Machine-learning estimates for materials that may not exist.

With ML-DFT-r2SCAN, we obtain for Sc$_4$Pt$_3$Al$_{16}$ in P4/mmm an ω$_p$ of 3.14 eV. With ML-r2SCAN+rVV10, we obtain for the In(101)–1L-ZrSe$_3$ interface an energy per unit area to separate the interface into unrelaxed slabs of 0.85 J m-2. Calculations on cubic KBr(110) with a monoclinic TiS$_3$(001) overlayer with ML-r2SCAN+rVV10 with HSE06 band edges yield a hole barrier from TiS$_3$ into KBr of 0.83 eV. Calculations on a (010)-oriented surface of La$_8$B$_{21}$As$_3$W$_8$ in Cmcm with ML-RPBE yield a DFT-RPBE adsorption energy E$_{ads}$ of O of -1.17 eV.